| Crystal | Space group | Theory | Minimum plasma frequency [eV] |
|---|---|---|---|
| PtTeCl | P4_2/mmc | ML-r2SCAN+rVV10 | 0.90 |
| Sc25Co3Pd20Pt2 | P4/mmm | ML-r2SCAN meta-GGA | 3.96 |
| Zr3Ni2RhSn3 | P-62m | ML-r2SCAN meta-GGA | 1.15 |
| Ti4ZnBi2 | I4/mcm | ML-r2SCAN meta-GGA | 1.58 |
| In2Fe14SiGe2 | Immm | ML-r2SCAN meta-GGA | 3.75 |
| LaCoSiH | P4/nmm | ML-r2SCAN meta-GGA | 2.18 |
| CaIrPtAu2 | P4/nmm | ML-r2SCAN meta-GGA | 2.89 |
| Sr4Zr3Si9Sb3As | I4mm | ML-r2SCAN meta-GGA | 1.35 |
| Sc2CuGa9 | P4/mmm | ML-r2SCAN meta-GGA | 4.64 |
| Er3Cu4Ge4 | Immm | ML-r2SCAN meta-GGA | 2.57 |
| Ba2ZnRu3O9 | P-3m1 | ML-r2SCAN meta-GGA | 1.20 |
| NaHf5Te8 | C2/m | ML-r2SCAN meta-GGA | 0.93 |
| Gd3CoGe2 | Pnma | ML-r2SCAN meta-GGA | 0.98 |
| Rh2Ir2Pt | P-3m1 | ML-r2SCAN meta-GGA | 6.38 |
| Mg3Sn2Al | P4/mmm | ML-r2SCAN meta-GGA | 7.49 |
| Cu3MgRh2O6 | C2/m | ML-r2SCAN meta-GGA | 0.92 |
| YMgCu4Ba2 | P4/mmm | ML-r2SCAN meta-GGA | 3.59 |
| Na5Sr4 | I4/mmm | ML-r2SCAN meta-GGA | 3.36 |
| HfGeAu | P4/nmm | ML-r2SCAN+rVV10 | 3.23 |
| Tm2Ru2Sn | C2/c | ML-r2SCAN meta-GGA | 1.45 |
| Y2Au3In5 | Cmc21 | ML-r2SCAN meta-GGA | 1.78 |
| Th3Nb4Pd2 | Cmmm | ML-r2SCAN meta-GGA | 2.95 |
| Li2Cu3 | P-1 | ML-r2SCAN meta-GGA | 5.65 |
| Zn5Pd3 | Cmmm | ML-r2SCAN meta-GGA | 5.90 |